glassy B–Hf–O–N (33.5 at.% B, 7.9 at.% Hf, 44 at.% O and 14.7 at.% N) | ML-r2SCAN+rVV10 (remark: a learned potential made the glass) | mass density 3.7 g/cm³
glassy GeSeS (atomic ratio Ge:Se:S = 47:26:27) | ML-r2SCAN+rVV10 (remark: a learned potential made the glass) | mass density 4.1 g/cm³